Estimates for ideal, clean interfaces

- rhombohedral Bi(011̄2)/α-Ga(111) stack: ML-r2SCAN+rVV10 work of separation 0.99 J/m²
- β-TeO₃(011̄2)/orthorhombic Ba₂ZnBi₂(010) stack: ML-r2SCAN+rVV10 work of separation 2.65 J/m²
- rhombohedral KSmS₂(0001)/cubic Tl₂PtCl₆(111) stack: ML-r2SCAN+rVV10 work of separation 0.43 J/m²
- hexagonal NbSe₂(0001)/cubic RbCl(100) stack: ML-r2SCAN+rVV10 (remark: this method failed a lab check: work of separation) work of separation 0.25 J/m²
- Fm-3m LaMg3(111) on Fm-3m Rh2P(100): ML-r2SCAN+rVV10 work of separation 3.79 J/m²
- cubic FeCo(110)/orthorhombic Ca₂SiO₄(100) stack: ML-r2SCAN+rVV10 (remark: this method failed a lab check: work of separation) work of separation 0.73 J/m²
- monoclinic TaTe₂(201̄)/tetragonal CrO₂(100) stack: ML-r2SCAN+rVV10 work of separation 0.66 J/m²
- cubic Laves phase YRh₂(111)/monoclinic TaSb₂(101̄) stack: ML-r2SCAN+rVV10 work of separation 2.65 J/m²
- tetragonal PaAs₂(001)/monoclinic HfS₃(001) stack: ML-r2SCAN+rVV10 (remark: this method failed a lab check: work of separation) work of separation 0.35 J/m²
- cubic Ba₃SnO(100)/body-centered cubic Mo(100) stack: ML-r2SCAN+rVV10 work of separation 2.11 J/m²
- cubic NbN(100)/CuAu-I-type MnPt(101) stack: ML-r2SCAN+rVV10 work of separation 2.25 J/m²
- orthorhombic SiSe₂(100)/cubic MgAl₂O₄(111) stack: ML-r2SCAN+rVV10 work of separation 0.62 J/m²
- hexagonal LaGa₂(101̄2)/cubic TiIr₃(110) stack: ML-r2SCAN+rVV10 work of separation 3.74 J/m²
- tetragonal Sn(110)/cubic ScN(100) stack: ML-r2SCAN+rVV10 (remark: this method failed a lab check: work of separation) work of separation 0.69 J/m²
- cubic Laves phase YRh₂(110)/cubic RuAl(110) stack: ML-r2SCAN+rVV10 work of separation 4 J/m²
- cubic YIr₂(111)/hexagonal C(0001) stack: ML-r2SCAN+rVV10 work of separation 1.24 J/m²